According to ML-r²SCAN with HSE06's shift, a-Al–Si–Hf–O–N (27.7 at.% Al, 7.4 at.% Si, 6.2 at.% Hf, 38.8 at.% O and 20 at.% N) (remark: a learned potential made the glass; this method failed a lab check) has an estimated E_g (Tauc) of 4.51 eV. At the ML-r²SCAN with HSE06 band edges level, a ScB2 contact to ZnTe(001) (remark: this method failed a lab check) shows an n-type Schottky barrier of 0.95 eV.